Estimates for ideal, clean interfaces

Formula  Method  Ideal work of separation (W_sep) [J m-2]
cubic Ba3SnO (110)/hexagonal Ti2AlC (0001) interface  ML-predicted r2SCAN+rVV10  1.5